# Output of a DFT surrogate for known or invented materials (not simulated directly)

## Cu5Ca3O8 in #123
ML-DD-RSH-CAM results
predicted VBM–CBM gap: 3.0 eV

## InBH4 in F-43m
ML-HSE06 results
predicted VBM–CBM gap: 3.7 eV

## CrNaP2S6 in #14
ML-evGW0 results
predicted VBM–CBM gap: 3.5 eV

## AlZnK2Cl7 in #74
ML-HSE06 results
predicted VBM–CBM gap: 5.0 eV

## Sc2MgS3 in #164
ML-HSE06 results
predicted VBM–CBM gap: 0.0 eV

## elpasolite GdKCs2Cl6
ML-HSE06 results
predicted VBM–CBM gap: 6.4 eV

## AlLa6Te2 in #189
ML-HSE06 results
predicted VBM–CBM gap: 0.0 eV

## MnUCl4 in P-1
ML-HSE06 results
predicted VBM–CBM gap: 2.4 eV

## SrPO4 in #133
ML-HSE06 results
predicted VBM–CBM gap: 2.5 eV

## CaAsO3F·2H2O in #2
ML-HSE06 results
predicted VBM–CBM gap: 6.4 eV

## PtGaMg4Si2 in #187
ML-HSE06 results
predicted VBM–CBM gap: 0.0 eV

## MgAgLiBr4 in #74
ML-HSE06 results
predicted VBM–CBM gap: 4.1 eV